# Estimates from a network trained on simulations for possibly hypothetical materials

Crystal, Symmetry, Theory, Cohesive energy [eV per atom]
VMo3Si4, "R3, no. 146", ML-DFT (r2SCAN), 5.46
MoRh6Cu, "P4/mmm, no. 123", ML-DFT (r2SCAN), 5.39
Ba4InON3, "Pbca, no. 61", ML-DFT (r2SCAN), 4.06
Sc3Pt4In4, "P21, no. 4", ML-DFT (r2SCAN), 4.97
AgCr2O4, "Fd-3m, no. 227", ML-DFT (r2SCAN), 4.85
ZrAg7Ge2, "I4/mmm, no. 139", ML-r2SCAN+rVV10, 3.56
BeIn3, P63/mmc, ML-r2SCAN+rVV10, 2.70
FrLaZnTe3, "Cmcm, no. 63", ML-r2SCAN+rVV10, 3.70
VNi2Au, Pmmm, ML-DFT (r2SCAN), 4.41
Ba2P, "I4/mmm, no. 139", ML-DFT (r2SCAN), 3.47
RbTlZn2Cl8, "R-3, no. 148", ML-r2SCAN+rVV10, 2.82
TaMnSi2, "Pnma, no. 62", ML-DFT (r2SCAN), 5.59
YSc5V4Ni5Pt4, "P4/mmm, no. 123", ML-DFT (r2SCAN), 5.35
Y2ScSn, "Pnma, no. 62", ML-DFT (r2SCAN), 4.41
CaCu6Ga6, "Cm, no. 8", ML-DFT (r2SCAN), 3.46
Ge2NiPt2, Immm, ML-DFT (r2SCAN), 5.10
Ho2Mg6Ni5Ge7, "P63/mmc, no. 194", ML-DFT (r2SCAN), 3.95
VTc9As19Te, "Pm, no. 6", ML-r2SCAN+rVV10, 4.46
Zn6In5Cu4Ni10, "Imma, no. 74", ML-DFT (r2SCAN), 3.41
Gd3TeAu5S7, "P4/n, no. 85", ML-r2SCAN+rVV10, 4.58
AuIn2AlO5, "R3m, no. 160", ML-DFT (r2SCAN), 4.80
Cu3NiP2, "Pmc21, no. 26", ML-DFT (r2SCAN), 4.03
ZrNiHfAs, "P4/nmm, no. 129", ML-DFT (r2SCAN), 5.72
Li9Sc20In3Ir3Pd, "P4/mmm, no. 123", ML-DFT (r2SCAN), 3.90
Sr8TeAs4, "C2/m, no. 12", ML-r2SCAN+rVV10, 3.59
Ti6Tc2H, "P21/c, no. 14", ML-DFT (r2SCAN), 5.10
K12Al3BTe9S3, "P-1, no. 2", ML-DFT (r2SCAN), 3.16
Tl3La2PuTe6, C2/m, ML-r2SCAN+rVV10, 4.07
MgSi2Te5, "C2221, no. 20", ML-r2SCAN+rVV10, 3.26
CaLa2Ga5, "Cmcm, no. 63", ML-DFT (r2SCAN), 3.68
LaZnRhGe2, "I-4m2, no. 119", ML-DFT (r2SCAN), 4.42
Sn5Cu6Pt, "Immm, no. 71", ML-DFT (r2SCAN), 3.78